{"compound": "GePTe", "space_group": "#52", "method": "ML-r²SCAN and r²SCAN+rVV10", "optical permittivity ε_opt": 9.8}
{"compound": "Sr4BiZrZn6Ni22", "space_group": "P1", "method": "ML-HSE06 hybrid DFT", "predicted band gap [eV]": 0.00}
{"compound": "BaNdAs3O7", "space_group": "Cmm2", "method": "ML-r²SCAN, quasi-harmonic to first order", "direction-averaged linear expansion coefficient αL(300 K) computed with the r2SCAN functional [ppm/K]": 11.5}
{"compound": "V₆Cr₅B₂Mo₃Ru", "space_group": "#42", "method": "ML-r2SCAN meta-GGA", "ωp [eV]": 3.33}
{"compound": "interface between Zn(0001) and Fe2P-structured Pd₂Si(11−21)", "method": "ML-r²SCAN+rVV10", "remark": "this method failed a lab check", "interface separation energy [J/m^2]": 1.98}
{"compound": "SrMg₂Bi₂(10-11)/rhombohedral Al₂O₃(01-12) junction", "method": "ML-r²SCAN+rVV10 with HSE06 band edges", "valence band discontinuity ΔEv (positive if higher in SrMg₂Bi₂) [eV]": 5.05}
{"compound": "In₀.₅₆₂₅Al₀.₂₅Ga₀.₁₈₇₅As/Ga₀.₅₆₂₅In₀.₄₃₇₅P heterojunction, strained to InP (110)", "method": "ML-HSE06 + SOC", "remark": "this method failed a lab check", "valence band discontinuity ΔEv (positive if higher in In₀.₅₆₂₅Al₀.₂₅Ga₀.₁₈₇₅As) [eV]": 0.15}
{"compound": "S-Ge-As glass (19 at.% Ge and 15 at.% As, balance S)", "method": "ML-r²SCAN+D3", "remark": "a learned potential made the glass", "formation energy [eV per atom]": -0.18}
{"compound": "InAs0.8125P0.1875/InSb on Si0.6875Ge0.3125(001)", "method": "ML-HSE06 + SOC", "remark": "this method failed a lab check", "valence band discontinuity ΔEv (positive if higher in InAs₀.₈₁₂₅P₀.₁₈₇₅) [eV]": -1.13}
{"compound": "YAl2Bi2", "space_group": "P-3m1", "system": "Al migration by the interstitial mechanism, path: the easiest", "method": "ML-r²SCAN on a learned potential's paths", "migration energy ΔEm [eV]": 0.48}
{"compound": "Ta₃Ce₄O₁₄", "space_group": "#136", "method": "ML-r2SCAN meta-GGA", "formation energy per atom [eV per atom]": -3.55}
{"compound": "AgK₅Sb₂(041) surface", "space_group": "#63", "method": "an ML model of the study of adsorption in HSE06+D4 (starting from r²SCAN's structures)", "energy change on sulfur adsorption using the HSE06 hybrid functional with Grimme's D4 dispersion [eV]": -1.38}
{"compound": "Ti-N-Si glass (15 at.% N and 10 at.% Si, balance Ti, ρ = 2.694 g/cm³)", "method": "ML-r²SCAN+rVV10", "remark": "a learned potential made the glass", "formation energy [eV per atom]": -0.50}
{"compound": "interface between Ru(0001) and olivine-structured BeAl₂O₄(101)", "method": "ML-r²SCAN+rVV10 with HSE06 band edges", "Schottky barrier to the conduction band [eV]": 4.71}
{"compound": "P-4m2 AlGaAs2(100) [zincblende (110)] on I4/mmm ZrGa3(101)", "method": "ML-r²SCAN+rVV10", "remark": "this method failed a lab check", "work of separation per unit area [J/m^2]": 1.69}
{"compound": "interface between Au(111) and molybdenum disilicide-structured WSi₂(001)", "method": "ML-r²SCAN+rVV10", "remark": "this method failed a lab check", "interface separation energy [J/m^2]": 2.67}